Output of a DFT surrogate for real and hypothetical materials.

the junction between SrSnO3 and Ba0.5Ca0.5Sn0.75Ge0.25O3 (substrate: NaTa0.75Nb0.25O3(001)) was studied in an ML model of a dielectric-dependent hybrid+SOC (remark: this method failed a lab check), where its valence-band edge of SrSnO3 above that of Ba0.5Ca0.5Sn0.75Ge0.25O3 equals -0.16 eV. the junction between Sr0.5Ba0.5HfO3 and SrZrO3 (substrate: SrTiO3(001)) was studied in an ML model of a dielectric-dependent hybrid+SOC (remark: this method failed a lab check), where its valence-band edge of Ba0.5Sr0.5HfO3 above that of SrZrO3 equals 0.08 eV. Within an ML model of a dielectric-dependent hybrid+SOC, the junction between β-Ga1.75In0.25O3 and β-AlGaO3 (substrate: β-Al0.25Ga1.75O3(−201)) (remark: this method failed a lab check) is found to have a valence-band edge of β-In0.25Ga1.75O3 above that of β-AlGaO3 of 0.33 eV. Within an ML model of a dielectric-dependent hybrid+SOC, β-Al0.5In0.5GaO3/β-Al1.25Ga0.75O3 on β-Al0.5In0.25Ga1.25O3(010) (remark: this method failed a lab check) is found to have a valence-band edge of β-Al0.5In0.5GaO3 above that of β-Al1.25Ga0.75O3 of 0.28 eV. Within an ML model of a dielectric-dependent hybrid+SOC, β-Al0.5In0.5GaO3/β-Al1.25Ga0.75O3 on β-Ga2O3(010) (remark: this method failed a lab check) is found to have a valence-band edge of β-Al0.5In0.5GaO3 above that of β-Al1.25Ga0.75O3 of 0.28 eV. the junction between SrSnO3 and Ag0.5K0.5TaO3 (substrate: K0.5Ag0.5NbO3(001)) was studied in an ML model of a dielectric-dependent hybrid+SOC (remark: this method failed a lab check), where its valence-band edge of SrSnO3 above that of K0.5Ag0.5TaO3 equals -0.80 eV. Within an ML model of a dielectric-dependent hybrid+SOC, the junction between SrGe0.25Ti0.75O3 and Y0.5La0.5ScO3 (substrate: KNbO3(001)) (remark: this method failed a lab check) is found to have a valence-band edge of SrTi0.75Ge0.25O3 above that of La0.5Y0.5ScO3 of 0.25 eV. Within an ML model of a dielectric-dependent hybrid+SOC, the junction between NaNb0.5Ta0.5O3 and BaTi0.5Hf0.5O3 (substrate: NaNbO3(001)) (remark: this method failed a lab check) is found to have a valence-band edge of NaTa0.5Nb0.5O3 above that of BaHf0.5Ti0.5O3 of -0.21 eV. Within an ML model of a dielectric-dependent hybrid+SOC, the junction between KNb0.75Ta0.25O3 and LaGaO3 (substrate: SrZr0.25Ti0.75O3(001)) (remark: this method failed a lab check) is found to have a valence-band edge of KTa0.25Nb0.75O3 above that of LaGaO3 of 0.09 eV. the junction between β-Al1.25In0.25Ga0.5O3 and β-Al0.25In0.5Ga1.25O3 (substrate: β-Al0.75Ga1.25O3(001)) was studied in an ML model of a dielectric-dependent hybrid+SOC (remark: this method failed a lab check), where its valence-band edge of β-Al1.25In0.25Ga0.5O3 above that of β-Al0.25In0.5Ga1.25O3 equals -0.45 eV. Within an ML model of a dielectric-dependent hybrid+SOC, the junction between LaLu0.25Al0.75O3 and SrHfO3 (substrate: KTaO3(001)) (remark: this method failed a lab check) is found to have a valence-band edge of LaAl0.75Lu0.25O3 above that of SrHfO3 of 0.70 eV. Within an ML model of a dielectric-dependent hybrid+SOC, β-In0.5Ga1.5O3/β-Al1.25In0.5Ga0.25O3 on β-Al1.5In0.5O3(001) (remark: this method failed a lab check) is found to have a valence-band edge of β-In0.5Ga1.5O3 above that of β-Al1.25In0.5Ga0.25O3 of 0.26 eV.